ML-r2SCAN gives La2ZrPdCu2Y3 (Amm2) a fraction of incident sunlight absorbed by an opaque specimen of 39.7 %.
ML-r2SCAN gives MgNiIrGe (I$\bar{4}$m2) a SOC-corrected cohesive energy of 4.39 eV atom⁻¹.
ML-r2SCAN predicts that the Y$_{3}$Ta$_{2}$N$_{5}$Se$_{2}$(11$\bar{2}$0) surface (P312) has a predicted electronic band gap of the surface of 0.78 eV.
ML-r²SCAN shifted to the HSE06 gap gives Al4SiS4 (Pa-3) an ideal solar cell efficiency for a 0.5 μm thick absorber with direct absorption only of 0.8 %.
ML-r²SCAN with HSE06's shift predicts that amorphous Hf$_{0.63}$La$_{0.2}$Si$_{0.17}$O$_{1.01}$N$_{0.593}$ (remark: a learned potential made the glass; this method failed a lab check) has a real part of the refractive index at 633 nm of 2.243.
ML-r²SCAN+rVV10 predicts that CuMnAs$_{2}$S$_{6}$ (C2) has a longitudinal wave speed c$_{L}$ of 3.66 km s⁻¹.
ML-r²SCAN+rVV10 gives K$_{4}$In$_{3}$AgBr$_{6}$Cl$_{18}$ (Cc) an E(VB) − E(VB−1) of 0.009 eV.
ML-r2SCAN predicts that Hf$_{3}$Zr$_{3}$TiS$_{7}$ (R$\bar{3}$) has a DOS at E$_{F}$ of 0.444 per eV per atom.
ML-r²SCAN+U predicts that the CaTi2O4-type MgCr$_{2}$O$_{4}$(001) surface has a predicted electronic band gap of the surface of 1.48 eV.
ML-r2SCAN gives ScPdAl (P$\bar{1}$) a DOS at E$_{F}$ with SOC of 0.490 per eV per atom.
ML-HSE06 predicts that Ag$_{2}$BiSeS$_{2}$ (Cmc2$_{1}$) has a predicted band gap in the presence of spin-orbit coupling of 0.01 eV.
ML-r²SCAN+U+rVV10 gives Ba$_{2}$VBr$_{6}$ (C2/m) a predicted E$_{g}$ (direct) of 3.11 eV.
ML-r²SCAN+U+rVV10 gives C$_{2}$H$_{7}$NiO$_{8}$P (P2$_{1}$/c) a stiffness matrix element C$_{33}$ of 80 GPa.
ML-r2SCAN predicts that MoFe$_{6}$ (Pa$\bar{3}$) has an energy advantage of parallel spin alignment over the best alternative arrangement of 95 meV per magnetic atom.
ML-r2SCAN gives the BiTiTaO$_{6}$(001) surface (P1) (from the bulk band edges) a conduction band minimum below the vacuum level of 2.85 eV.
ML-r²SCAN with HSE06 band edges predicts that Tm$_{Ca}$ in CaTm$_{2}$S$_{4}$ (Pnma) (remark: further charges may be stable; 4f levels left out) has a transition level ε(0/+) measured down from the CBM of 0.03 eV.